{"compound": "Cd (10-10)/GeSe monolayer", "method": "ML-r2SCAN+rVV10", "Wad (unrelaxed) [J/m²]": 0.55}
{"compound": "P4/mmm MnAl(101) on Pbcm TlF(100)", "method": "ML-r2SCAN+rVV10", "remark": "this method failed a lab check", "ideal work of separation (W_sep) [J/m²]": 0.45}
{"compound": "80ZrO2–16HfO2–4BaO glass (mol%)", "method": "ML-r2SCAN+rVV10", "remark": "a learned potential made the glass", "volumetric mass density [g/cm^3]": 6.12}
{"compound": "HoTiC4", "space_group": "P6/mmm", "method": "ML-PBEsol", "electron-phonon resistivity at 300 K [μΩ-cm]": 17.1}